A machine-learned model estimated all of the following values to approximate the stated functional; they are not calculations or measurements. Some random noise has been added.

Question: For the centre in ML WSe<sub>2</sub> resulting from the capture of an added B atom on top of the layer by the Se monovacancy, what is the binding energy (drop in energy from two distant neutral defects to one neutral pair) in ML-HSE06? Answer: 3.4 eV.
With exchange and correlation described by ML-HSE06, the binding energy of the complex (positive means attraction) for neutral pair from neutral constituents for the Mo_i-Na_i complex in hexagonal La2O3 is 1.2 eV.
ML-HSE06 predicts the pairing energy (isolated defects minus complex) for neutral defects for Mn_i–F_i in rhombohedral LAO (No. 167) to be 3.30 eV.
This section concerns the first-neighbour pair formed by a single H adatom and an added H atom on top of the layer in ML WS<sub>2</sub>, whose binding energy (neutral pair relative to its separate neutral parts, positive if bound) in ML-HSE06 is 2.9 eV.
For the pairing energy (positive means attraction) for neutral pair from neutral constituents of the O-Sn pair (O_As–Sn_Ga) in zinc-blende gallium arsenide (F-43m), ML-HSE06 yields 0.4 eV.
When the B–vacancy complex (B_i–Vac_Ga) in beta-Ga2O3 is treated with ML-HSE06, the E_bind (positive if bound) for neutral pair from neutral constituents is about 9.0 eV.
With exchange and correlation described by ML-HSE06, the binding energy of the complex (neutral pair from neutral constituents, energy cost of separating the pair) for the In_Ge–As_O pair in α-quartz germania is about 2.0 eV.
According to ML-HSE06, the complex binding energy (neutral defects, positive if bound) for interstitial F next to interstitial Ta in 3C-SiC (F-43m) equals 2.30 eV.
For reference, the ML-HSE06 association energy (energy released on pairing) for neutral defects for interstitial Ag complexed with interstitial O in HfO2 (hafnium oxide) (Pca21) is about 3.0 eV.
The table lists the ML-HSE06 neutral-pair binding energy for Mn occupying one Mo site paired with an extra F atom on the monolayer at nearest-neighbour distance in ML MoSe<sub>2</sub> as 1.5 eV.
Our ML-HSE06 estimate of the pair binding energy (positive means attraction) for neutral defects for the Cl_i-Cd_Zn associate in O1 Zn1 is 0.8 eV.
In the case of Bi on Ga's site next to interstitial Ta in wurtzite GaN (P63mc), the pair binding energy (neutral defects, isolated defects minus complex) from ML-HSE06 is 1.0 eV.
Evaluating the association energy for neutral pair from neutral constituents (energy cost of separating the pair) for a pair made of a Zn interstitial defect and a N-on-O substitution in alpha-quartz silica (No. 154) with ML-HSE06 gives 5.62 eV.
